Surrogate-model predictions

We ran ML-HSE06 on the Be_{Si}-Te_{Si} associate in 3C-carborundum (remark: shallow levels aren't counted) and found that its ε(1+/0) − Ev is 0.43 eV. We ran surrogate HSE06 on Mg on Hf's site next to interstitial Be in HfO2 in Pca21 (remark: shallow levels aren't counted) and found that its ε(2+/0) − Ev is 0.74 eV. We ran surrogate HSE06 on Cl on O's site next to Mo on Ga's site in β-Ga2O3 in C2/m and found that its pairing energy for neutral defects (positive = bound) is 0.02 eV. When Sc on Si's site next to Si on O's site in ZrSiO4 in I41/amd is calculated with ML-HSE06, the pairing energy for Sc_{Si}¹⁻ + Si_{O}¹⁻ ⇌ (Sc_{Si}-Si_{O})²⁻ (positive = bound) is -0.17 eV. We ran ML-HSE06 on Be on In's site next to In on O's site in bixbyite In2O3 in Ia-3 and found that its pairing energy for Be_{In}¹⁻ + In_{O}³⁺ ⇌ (Be_{In}-In_{O})²⁺ (positive = bound) is 3.36 eV. We ran estimated HSE06 on the Lu_{Zr}-Si_{Zr} associate in m-zirconium(IV) oxide and found that its pairing energy for Lu_{Zr}⁰ + Si_{Zr}¹⁺ ⇌ (Lu_{Zr}-Si_{Zr})¹⁺ (positive = bound) is 0.52 eV. We ran ML-r2SCAN on interstitial Co diffusion in magnesium monoxide (MgO) (q = +2) and found that its migration barrier is 0.56 eV. When the Nb_{Zn}-Sn_{Ga} associate in indium gallium zinc oxide (InGaZnO₄) in P2/m, No. 10 (ordered alloy structure) is calculated with ML-HSE06, the pairing energy for Nb_{Zn}³⁺ + Sn_{Ga}¹⁺ ⇌ (Nb_{Zn}-Sn_{Ga})⁴⁺ (positive = bound) is -0.86 eV. When Be on In's site next to Cl on P's site in zinc-blende InP in F-43m is calculated with estimated HSE06 (remark: shallow levels aren't counted), the ε(0/1-) − Ev is 1.35 eV. When B migration by the interstitial mechanism in Y2O3 in Ia-3 (bixbyite, charge -1) is calculated with surrogate r2SCAN, the migration barrier is 1.96 eV. We ran ML-HSE06 on a defect pair of a Ti interstitial and vanadium in an interstitial position in rutile titanium(IV) oxide in P4₂/mnm, No. 136 and found that its pairing energy for Tiᵢ⁴⁺ + vanadiumᵢ³⁺ ⇌ (Tiᵢ-vanadiumᵢ)⁷⁺ (positive = bound) is -0.31 eV. We ran estimated HSE06 on the B_{Si}-Nb_{Si} associate in α-quartz silicon(IV) oxide in P3₂21, No. 154 (remark: shallow levels aren't counted) and found that its ε(0/1-) − Ev is 5.61 eV. We ran ML-predicted HSE06 on Fe on Al's site next to Sb on Al's site in alpha-Al2O3 in R-3c and found that its pairing energy for Fe_{Al}¹⁺ + Sb_{Al}²⁺ ⇌ (Fe_{Al}-Sb_{Al})³⁺ (positive = bound) is -0.76 eV. When W migration by the vacancy mechanism in GaP in F-43m (zinc-blende, on Ga's site, paired with a vacancy of Ga, charge -2) is calculated with ML-predicted r2SCAN, the migration barrier is 2.38 eV. When Sn on Si's site next to Ta on Si's site in Si2N2O in Cmc21 is calculated with ML-estimated HSE06 (remark: shallow levels aren't counted), the ε(1+/1-) − Ev is 3.97 eV. When the V_{La}-Cᵢ associate in hexagonal lanthanum sesquioxide is calculated with ML-predicted HSE06, the pairing energy for neutral defects (positive = bound) is 7.32 eV. When Lu on B's site next to Zr on B's site in BN in F-43m is calculated with ML-estimated HSE06 (remark: shallow levels aren't counted), the ε(0/1-) − Ev is 4.98 eV. When the C_{Ge}-C_{Si} associate in zinc-blende SiGe (ordered alloy structure) is calculated with ML-HSE06, the pairing energy for Fermi energy at the conduction band edge (positive = bound) is -0.39 eV. When the Te_{O}-Nᵢ associate in wurtzite beryllium monoxide in P6₃mc, No. 186 is calculated with estimated HSE06 (remark: shallow levels aren't counted), the ε(3+/2+) − Ev is 1.09 eV. When interstitial N diffusion in rhombohedral yttrium oxide fluoride in R3̄m, No. 166 (q = +3) is calculated with ML-r2SCAN, the migration barrier is 1.3 eV. When the Pt_{Ge}-Si_{Ge} associate in germanium (Ge) is calculated with ML-estimated HSE06, the pairing energy for Pt_{Ge}⁰ + Si_{Ge}⁰ ⇌ (Pt_{Ge}-Si_{Ge})⁰ (positive = bound) is 0.05 eV. We ran ML-predicted HSE06 on the Br_{O}-F_{O} associate in cubic scandium sesquioxide in Ia3̄, No. 206 (remark: shallow levels aren't counted) and found that its ε(0/2-) − Ev is 5.4 eV. We ran estimated HSE06 on the As_{Si}-Ge_{Si} associate in elemental silicon (Si) and found that its pairing energy for Fermi energy at mid-gap (positive = bound) is -0.01 eV. When the Hf_{Ga}-Fᵢ associate in gallium mononitride (GaN) is calculated with ML-HSE06, the pairing energy for Hf_{Ga}¹⁺ + Fᵢ⁰ ⇌ (Hf_{Ga}-Fᵢ)¹⁺ (positive = bound) is 0.58 eV. We ran ML-HSE06 on interstitial Cr diffusion in cuprite red copper oxide in Pn3̄m, No. 224 (q = +3) and found that its migration barrier is 0.89 eV. When the V_{Si}-Crᵢ associate in β-trisilicon tetranitride is calculated with estimated HSE06 (remark: shallow levels aren't counted), the ε(2+/1+) − Ev is 0.76 eV. When the C_{O}-Ta_{Zn} associate in zinc monoxide (ZnO) is calculated with surrogate HSE06 (remark: shallow levels aren't counted), the ε(3+/2+) − Ev is 0.47 eV. When the C_{Al}-V_{La} associate in rhombohedral lanthanum aluminium oxide is calculated with ML-estimated HSE06 (remark: shallow levels aren't counted), the ε(1+/0) − Ev is 0.56 eV. We ran ML-predicted HSE06 on interstitial W diffusion in α-quartz germanium(IV) oxide in P3₁21, No. 152 (q = +3) and found that its migration barrier is 1.41 eV. We ran surrogate HSE06 on the F_{S}-Ga_{S} associate in cubic zinc monosulfide and found that its pairing energy for F_{S}¹⁺ + Ga_{S}¹⁻ ⇌ (F_{S}-Ga_{S})⁰ (positive = bound) is 0.94 eV. When the Cᵢ-Coᵢ associate in cubic diamond (carbon) is calculated with ML-predicted HSE06, the pairing energy for neutral defects (positive = bound) is 3.86 eV. When N-vacancy-assisted migration of N-site Ba in titanium(III) nitride (TiN) is calculated with ML-estimated r2SCAN, the migration barrier is 3.67 eV.